These calculated values have been blurred a little, so none is exact

{"compound": "zinc-blende SiGe", "system": "phosphorus–oxygen complex (P_Ge–Oᵢ), chemically ordered alloy", "method": "approximate HSE06 hybrid DFT", "binding energy of the complex for neutral defects (positive = bound) [eV]": -0.28}
{"compound": "o-HfO₂", "space_group": "Pca2₁, orthorhombic", "system": "fluorine–hydrogen complex (F_O–Hᵢ)", "method": "approximate HSE06 hybrid DFT", "binding energy of the complex for (F_O-Hᵢ)⁰ formed from F_O⁺ + Hᵢ⁻ (positive = bound) [eV]": 0.6}
{"compound": "cassiterite (SnO₂)", "system": "vacancy–hydrogen complex (V_O–Hᵢ)", "method": "approximate HSE06 hybrid DFT", "remark": "the atom fills the vacancy", "binding energy of the complex for (V_O-Hᵢ)⁺ formed from V_O⁰ + Hᵢ⁺ (positive = bound) [eV]": 0.53}
{"compound": "GaN", "system": "fluorine–sulfur complex (FN–SN)", "method": "approximate HSE06 hybrid DFT", "binding energy of the complex for (F_N-S_N)⁺ formed from F_N⁰ + S_N⁺ (positive = bound) [eV]": 1.19}
{"compound": "ZrSiO₄", "space_group": "I4₁/amd, tetragonal", "system": "vacancy–vacancy complex (VO–VZr)", "method": "approximate HSE06 hybrid DFT", "remark": "the host may rearrange around v_O–v_Zr(+2); v_O–v_Zr(+2) may not be converged; the host may rearrange around v_Zr(0)", "binding energy of the complex for (V_O-V_Zr)²⁺ formed from V_O²⁺ + V_Zr⁰ (positive = bound) [eV]": 1.63}
{"compound": "α-Al2O3", "space_group": "R-3c", "system": "C on Al's site next to Cl on O's site", "method": "approximate HSE06 hybrid DFT", "remark": "C_Al–Cl_O(-4) can rearrange into a lower defect; C_Al–Cl_O(-4) has rearranged away from the named sites; C_Al–Cl_O(-4) may not be converged; C_Al–Cl_O can rearrange into a lower defect; the host may rearrange around C_Al(-3); the host may rearrange around Cl_O(-1)", "binding energy of the complex for (C_Al-Cl_O)⁴⁻ formed from C_Al³⁻ + Cl_O⁻ (positive = bound) [eV]": 5.64}
{"compound": "Si", "system": "tin–tellurium complex (SnSi–TeSi)", "method": "approximate HSE06 hybrid DFT", "binding energy of the complex for (Sn_Si-Te_Si)²⁺ formed from Sn_Si⁰ + Te_Si²⁺ (positive = bound) [eV]": 0.57}
{"compound": "InGaZnO₄", "space_group": "P2/m, monoclinic", "system": "zinc–zinc complex (ZnGa–ZnGa), chemically ordered alloy", "method": "approximate HSE06 hybrid DFT", "binding energy of the complex for EF at midgap (positive = bound) [eV]": -0.56}
{"compound": "4H-SiC", "space_group": "P63mc", "system": "Be on Si's site next to interstitial H", "method": "approximate HSE06 hybrid DFT", "binding energy of the complex for (Be_Si-Hᵢ)⁻ formed from Be_Si²⁻ + Hᵢ⁺ (positive = bound) [eV]": 3.29}
{"compound": "HfZrO₄", "space_group": "Pc, monoclinic", "system": "nitrogen–tantalum complex (NO–TaHf), chemically ordered alloy", "method": "approximate HSE06 hybrid DFT", "remark": "some electrons of N_O–Ta_Hf(-5) may be the host's own; N_O–Ta_Hf(-5) may not be converged; some electrons of Ta_Hf(-4) may be the host's own", "binding energy of the complex for (N_O-Ta_Hf)⁵⁻ formed from N_O⁻ + Ta_Hf⁴⁻ (positive = bound) [eV]": -0.31}
{"compound": "monoclinic ZrO2", "space_group": "P21/c", "system": "Y on Zr's site next to interstitial H", "method": "approximate HSE06 hybrid DFT", "binding energy of the complex for (Y_Zr-Hᵢ)⁰ formed from Y_Zr⁻ + Hᵢ⁺ (positive = bound) [eV]": 0.13}
{"compound": "GaP", "system": "silicon–zinc complex (SiGa–ZnGa)", "method": "approximate HSE06 hybrid DFT", "binding energy of the complex for neutral defects (positive = bound) [eV]": 2.42}
{"compound": "hafnon (HfSiO₄)", "system": "titanium–vacancy complex (TiHf–VO)", "method": "approximate HSE06 hybrid DFT", "binding energy of the complex for (Ti_Hf-V_O)⁺ formed from Ti_Hf⁰ + V_O⁺ (positive = bound) [eV]": 1.49}
{"compound": "InP", "system": "oxygen–zinc complex (OP–ZnIn)", "method": "approximate HSE06 hybrid DFT", "binding energy of the complex for EF at midgap (positive = bound) [eV]": 0.66}
{"compound": "Ge", "system": "vacancy–lithium complex (V_Ge–Liᵢ)", "method": "approximate HSE06 hybrid DFT", "remark": "the atom fills the vacancy", "binding energy of the complex for (V_Ge-Liᵢ)³⁻ formed from V_Ge⁴⁻ + Liᵢ⁺ (positive = bound) [eV]": 1.17}
{"compound": "alpha-quartz SiO₂", "space_group": "P3₂21, trigonal", "system": "carbon–potassium complex (C_O–Kᵢ)", "method": "approximate HSE06 hybrid DFT", "binding energy of the complex for EF at midgap (positive = bound) [eV]": 0.64}
{"compound": "2H-WSe₂", "space_group": "P6₃/mmc, hexagonal", "system": "oxygen–vacancy complex (OSe–VSe)", "method": "approximate HSE06 hybrid DFT", "binding energy of the complex for (O_Se-V_Se)⁰ formed from O_Se⁰ + V_Se⁰ (positive = bound) [eV]": 0.2}
{"compound": "bixbyite In₂O₃", "system": "hafnium–oxygen complex (Hf_In–Oᵢ)", "method": "approximate HSE06 hybrid DFT", "binding energy of the complex for neutral defects (positive = bound) [eV]": 0.74}
{"compound": "beta-Si3N4", "space_group": "P63/m", "system": "Mg on Si's site next to Si on N's site", "method": "approximate HSE06 hybrid DFT", "binding energy of the complex for (Mg_Si-Si_N)⁻ formed from Mg_Si²⁻ + Si_N⁺ (positive = bound) [eV]": 0.68}
{"compound": "beta-Ga₂O₃", "space_group": "C2/m, monoclinic", "system": "titanium–zinc complex (TiGa–ZnGa)", "method": "approximate HSE06 hybrid DFT", "binding energy of the complex for (Ti_Ga-Zn_Ga)⁰ formed from Ti_Ga⁺ + Zn_Ga⁻ (positive = bound) [eV]": 0.66}
{"compound": "diamond (C)", "system": "phosphorus–tin complex (PC–SnC)", "method": "approximate HSE06 hybrid DFT", "binding energy of the complex for EF at the VBM (positive = bound) [eV]": -2.59}
{"compound": "α-quartz GeO₂", "space_group": "P3₁21, trigonal", "system": "fluorine–vacancy complex (FO–VO)", "method": "approximate HSE06 hybrid DFT", "binding energy of the complex for (F_O-V_O)⁻ formed from F_O⁻ + V_O⁰ (positive = bound) [eV]": 0.95}
{"compound": "cubic Y2O3", "space_group": "Ia-3", "system": "Al on Y's site next to Al on Y's site", "method": "approximate HSE06 hybrid DFT", "binding energy of the complex for (Al_Y-Al_Y)⁺ formed from Al_Y⁰ + Al_Y⁺ (positive = bound) [eV]": 0.56}
{"compound": "rhombohedral perovskite LaAlO₃", "system": "fluorine–vacancy complex (FO–VAl)", "method": "approximate HSE06 hybrid DFT", "remark": "the host may rearrange around F_O–v_Al(+1)", "binding energy of the complex for (F_O-V_Al)⁺ formed from F_O⁺ + V_Al⁰ (positive = bound) [eV]": 1.16}
{"compound": "hexagonal La₂O₃", "system": "fluorine–nitrogen complex (FO–NO)", "method": "approximate HSE06 hybrid DFT", "binding energy of the complex for EF at the CBM (positive = bound) [eV]": 0.14}
{"compound": "GaAs", "system": "beryllium–gallium complex (BeGa–GaAs)", "method": "approximate HSE06 hybrid DFT", "binding energy of the complex for (Be_Ga-Ga_As)⁺ formed from Be_Ga⁻ + Ga_As⁺ + h⁺ (positive = bound) [eV]": 0.6}
{"compound": "AlN", "system": "sulfur–vacancy complex (SN–VN)", "method": "approximate HSE06 hybrid DFT", "binding energy of the complex for (S_N-V_N)⁺ formed from S_N⁺ + V_N⁰ (positive = bound) [eV]": 0.81}
{"compound": "2H-WS₂", "system": "nitrogen–nitrogen complex (NS–NS)", "method": "approximate HSE06 hybrid DFT", "binding energy of the complex for (N_S-N_S)⁰ formed from N_S⁰ + N_S⁰ (positive = bound) [eV]": 0.5}
{"compound": "2H-MoS2", "space_group": "P63/mmc", "system": "Nb on Mo's site next to interstitial H", "method": "approximate HSE06 hybrid DFT", "binding energy of the complex for EF at the CBM (positive = bound) [eV]": -0.51}
{"compound": "CaF2", "space_group": "Fm-3m", "system": "interstitial H next to interstitial H", "method": "approximate HSE06 hybrid DFT", "binding energy of the complex for (Hᵢ-Hᵢ)²⁺ formed from Hᵢ⁺ + Hᵢ⁺ (positive = bound) [eV]": -0.71}